At the ML-r2SCAN+rVV10 level, the (10-10) surface of Cs1 Te2 Y1 (space group P6_3/mmc, no. 194) (from the bulk band edges) shows an ionisation energy of 4.15 eV.

According to ML-RPBE, the (10-12) surface of Co3NiCu8 (space group P3m1) has an adsorption energy of atomic hydrogen at the GGA-RPBE level of -0.31 eV.

At the ML-r2SCAN+rVV10 with HSE06 band edges level, hexagonal CuAlO2(11-20) with a trigonal MgBr2(0001) overlayer shows a valence band offset (film relative to the substrate) of -2.62 eV.

According to ML-DFT (r2SCAN), Cu2CsSbSe4 (space group P-1) has an elastic shear modulus of 11.1 GPa.

At the ML-r2SCAN with HSE06 band edges level, Ni on K's site in K6Si2O7 (space group P21/c) (remark: further charges may be stable) shows an ε(+1/0) − E_v of 2.69 eV.

According to ML-DFT (r2SCAN), the (100) surface of As4 Mg1 Rb2 Zn4 (space group Cmcm, no. 63) has an ionisation energy of 2.99 eV.

According to ML-DFT (r2SCAN), the (010) surface of As2 Cu2 O7 (space group Fdd2, no. 43) (from the bulk band edges) has an ionisation energy of 7.57 eV.

At the ML-r2SCAN+rVV10 level, a-Ge39Te32As18Se11 (remark: a learned potential made the glass) shows a density (d) of 5.18 g cm⁻³.

At the ML-DFT (r2SCAN) level, Cu1 Pd1 Ti1 Y1 (space group F-43m, no. 216) shows an intraband plasma frequency of 3.62 eV.

According to ML-HSE06 + SOC, the junction between In0.4375Al0.1875Ga0.375As and In0.125Al0.125Ga0.75P grown on InP(001) (remark: this method failed a lab check) has a conduction band offset (second layer relative to the first layer) of 0.27 eV.

At the ML-hybrid DFT (HSE06) level, the (110) surface of Li3PS4 (space group Pmn21) (from the bulk band edges) shows an ionisation energy of 6.53 eV.

According to ML-DFT (r2SCAN), the (101) surface of Au8 Sr1 Y4 (space group I4/mmm, no. 139) has a surface energy γ of 0.95 J/m².